These calculated values have been blurred a little, so none is exact

Crystal & Space group & System & Theory & Remark & Result \\
\hline
rutile SnO2 & P42/mnm & first-neighbour pair formed by the In-on-Sn substitution and the Ga_Sn substitutional defect & approximate HSE06 & the host may rearrange around Ga_Sn–In_Sn(0) & stabilization energy of the pair in Ga_Sn(0) + In_Sn(0) → Ga_Sn–In_Sn(0) 0.79 eV \\
θ-Al2O3 & - & N_O-N_O pair & approximate HSE06 & - & pair binding energy (N_O(+1) + N_O(+2) → N_O–N_O(+3)) 3.13 eV \\
zinc-blende GaAs & - & nearest-neighbor pair of Si in place of one As atom and Mg replacing a Ga atom & approximate HSE06 & - & binding energy for all-neutral constituents 0.38 eV \\
monoclinic ZrO2 & - & Sc_Zr substitution beside a Mg_Zr substitution & approximate HSE06 & - & binding energy evaluated at the conduction band's bottom -0.59 eV \\
wurtzite AlN & P63mc & interstitial N and substitutional Ga on the Al site side by side & approximate HSE06 & - & binding energy of the +2 complex 0.81 eV \\
bulk 2H-WSe2 & - & substitutional N on the Se site adjacent to the N_Se substitutional defect & approximate HSE06 & N_Se–N_Se(-2) has its parts in two layers & binding energy when E_F lies at the conduction band's bottom 0.15 eV \\
rutile GeO2 & P42/mnm & empty O lattice site adjacent to N occupying one O site & approximate HSE06 & N_O–v_O(+4) may not be converged; N_O(+5) can rearrange into a lower defect; N_O(+5) may not be converged; the host may rearrange around N_O(+5) & binding energy when E_F lies at the valence band's top -1.26 eV \\
wurtzite GaN & - & Cd_Ga-Cd_Ga complex & approximate HSE06 & - & association energy for Cd_Ga(-1) + Cd_Ga(0) → Cd_Ga–Cd_Ga(-1) 0.54 eV \\
ferroelectric orthorhombic HfO2 & - & C substituting for O beside a C atom occupying an O site & approximate HSE06 & a level of C_O–C_O may be missing & association energy for C_O(-1) + C_O(0) → C_O–C_O(-1) 3.87 eV \\
alpha-quartz SiO2 & P3221 & complex of the C-on-Si substitution and one C atom in place of a host O atom at nearest-neighbour separation & approximate HSE06 & - & binding energy associated with C_O(0) + C_Si(0) → C_O–C_Si(0) 2.3 eV \\
cubic Y2O3 & Ia-3 & Al_Y-Si_Y pair & approximate HSE06 & some electrons of Al_Y–Si_Y(-2) may be the host's own; some electrons of Si_Y(-2) may be the host's own & binding energy (positive if they attract) (Fermi level at the conduction band's bottom) 0 eV \\
2H-MoS2 & P63/mmc & substitutional O on the S site next to an empty S lattice site & approximate HSE06 & - & binding energy of the complex formed via O_S(0) + v_S(0) → O_S–v_S(0) 0.07 eV \\
rhombohedral perovskite LaAlO3 & - & vacant Al site beside F on the O site & approximate HSE06 & the host may rearrange around F_O–v_Al(0) & E_B (neutral) 5.25 eV \\
4H-SiC & - & nearest-neighbor pair of a V_Si vacancy and a vacancy on the Si site & approximate HSE06 & v_Si–v_Si(0) can rearrange into a lower defect; v_Si can rearrange into a lower defect & binding energy for v_Si(0) + v_Si(0) → v_Si–v_Si(0) 0.37 eV \\
bulk hexagonal BN & - & C on B's site next to O on N's site & approximate HSE06 & - & pair binding energy (C_B(0) + O_N(+1) → C_B–O_N(+1)) -0.82 eV \\
crystalline InGaZnO4, with Ga and Zn ordered in rows & - & Al on the Ga sublattice and the Ga monovacancy on neighbouring sites & approximate HSE06 & the host may rearrange around Al_Ga–v_Ga(0); Al_Ga–v_Ga can rearrange into a lower defect; the host may rearrange around v_Ga(0); v_Ga can rearrange into a lower defect & neutral binding energy 0.05 eV \\
c-Si & - & nearest-neighbor pair of a chlorine interstitial and a selenium atom occupying a silicon site & approximate HSE06 & - & binding energy (positive if they attract) (Fermi level at mid-gap) 1.46 eV \\
bulk 2H-WS2 & - & nearest-neighbor pair of O at a S site and O in place of one S atom & approximate HSE06 & - & binding energy (attraction positive) for O_S(0) + O_S(0) → O_S–O_S(0) 0.68 eV \\
hafnon, HfSiO4 & - & substitutional F on the O site as a nearest neighbour of the Y_Hf substitutional defect & approximate HSE06 & the host may rearrange around F_O–Y_Hf(-2); the host may rearrange around F_O(-1) & charge-conserving binding energy for F_O(-1) + Y_Hf(-1) → F_O–Y_Hf(-2) 0.22 eV \\
β-Ga2O3 & - & Zr on the Ga sublattice in the first coordination shell of Ti occupying one Ga site & approximate HSE06 & - & neutral complex dissociation energy 0.01 eV \\
zinc-blende InP & F-43m & Be on In's site next to Cd on In's site & approximate HSE06 & - & binding energy when E_F lies at mid-gap -0.68 eV \\
anatase TiO2 & I41/amd & Mg-on-Ti substitution next to Mg at a site normally held by Ti & approximate HSE06 & the host may rearrange around Mg_Ti–Mg_Ti(-1) & binding energy associated with Mg_Ti(-1) + Mg_Ti(0) → Mg_Ti–Mg_Ti(-1) 1.34 eV \\
In0.5Ga0.5As, with In and Ga in alternate (001) planes (the real alloy is mostly random) & - & single As vacancy next to Be substituting for Ga & approximate HSE06 & - & binding energy (attraction positive) for Be_Ga(-1) + v_As(+1) + 2 h⁺ → Be_Ga–v_As(+2) 0.3 eV \\
hexagonal La2O3 & P-3m1 & Hf on the La sublattice as a nearest neighbour of the Y-on-La substitution & approximate HSE06 & a level of Hf_La(0) may be missing & binding energy, neutral complex from neutral partners 0.05 eV \\